Properties predicted by machine learning (not simulated directly):

With ML-r2SCAN+rVV10 with HSE06 band edges, we obtain for the Ni3Ge(100) (Pm-3m)/Sc2S3(001) (Fddd) contact (remark: this method failed a lab check) an electron barrier of 0.26 eV.